Machine-learning estimates, not calculations

Crystal & Method & Remark & Ideal work of separation [J/m^2] \\
\hline
MgO(100) (Fm-3m) with an Y3Ge5(001) (Fdd2) overlayer & ML-predicted r²SCAN+rVV10 & this method failed a lab check: work of separation & 0.7 \\